Estimates, from a fitted model

Columns: ML-estimated forbidden gap [electronvolts]; ML-estimated bulk modulus [GPa]; ML-estimated total thermal conductivity [W/m·K]; ML-estimated volume per atom [Å³]
SrZnGe3Se4S4: 2.55 34.7 0.64 25
Mg3Zn6GaAs7: 1.15 60 2.1 20
Ba4.5Sr0.5Ta4O15: 4.16 121 1.6 14.3
BBi3S9Te: 1.24 30.0 0.69 24
In2SiSe3: 1.51 21.9 0.78 28
Rb2W2O7: 3.59 54 1.4 15.4
SrMgO2: 5.78 112 5.7 13.4
Te0.7Se0.3: 0.71 19.3 1.4 31